Machine-learning estimates, not calculations

Within ML-estimated r2SCAN+rVV10, a film of PdTe2(0001) on Mo3Te4(01-12) is found to have an ideal work of separation (W_sep) of 0.38 J/m².
Fm-3m LaN(100) on P63/mmc MoS2(0001) was studied in ML-estimated r2SCAN+rVV10, where its ideal work of separation (W_sep) equals 0.68 J/m².
a film of Ir2P(110) on BiI3(01-12) was studied in ML-estimated r2SCAN+rVV10 (remark: this method failed a lab check: work of separation), where its ideal work of separation (W_sep) equals 1.07 J/m².
a film of TiSi2(010) (Fddd) on Ni2In3(01-11) was studied in ML-estimated r2SCAN+rVV10, where its ideal work of separation (W_sep) equals 2.14 J/m².
Within ML-estimated r2SCAN+rVV10, a film of Mo3Ge(111) on CaSO4(100) (remark: this method failed a lab check: work of separation) is found to have an ideal work of separation (W_sep) of 0.81 J/m².
Within ML-estimated r2SCAN+rVV10, a film of PrCd(111) on AuZn(110) is found to have an ideal work of separation (W_sep) of 2.2 J/m².
a film of Mo3Ge(100) on TiGa3(001) was studied in ML-estimated r2SCAN+rVV10, where its ideal work of separation (W_sep) equals 3.82 J/m².
a film of TaS2(0001) on Gd2BiO2(101) was studied in ML-estimated r2SCAN+rVV10, where its ideal work of separation (W_sep) equals 1.53 J/m².
Within ML-estimated r2SCAN+rVV10, a film of Zr5Si3(10-10) on Sc3InN(110) is found to have an ideal work of separation (W_sep) of 2.71 J/m².
a film of V2C(010) on Li2ZrF6(10-10) was studied in ML-estimated r2SCAN+rVV10 (remark: this method failed a lab check: work of separation), where its ideal work of separation (W_sep) equals 1.34 J/m².
R-3m Ba2NF(0001) on F-43m AlAs(111)A was studied in ML-estimated r2SCAN+rVV10, where its ideal work of separation (W_sep) equals 1.27 J/m².
a film of FeNi3(111) on Zr5Al3C(0001) was studied in ML-estimated r2SCAN+rVV10, where its ideal work of separation (W_sep) equals 3.82 J/m².
Within ML-estimated r2SCAN+rVV10, a film of WB(001) on AuSn(10-11) is found to have an ideal work of separation (W_sep) of 2.14 J/m².
Im-3m Na(110) on P4/nmm LaOCl(001) was studied in ML-estimated r2SCAN+rVV10 (remark: this method failed a lab check: work of separation), where its ideal work of separation (W_sep) equals 0.25 J/m².
Within ML-estimated r2SCAN+rVV10, a film of YVO4(110) on Tl2O(0001) is found to have an ideal work of separation (W_sep) of 0.35 J/m².
a film of Nb3Te4(10-10) on CuInSe2(103) was studied in ML-estimated r2SCAN+rVV10 (remark: this method failed a lab check: work of separation), where its ideal work of separation (W_sep) equals 1.08 J/m².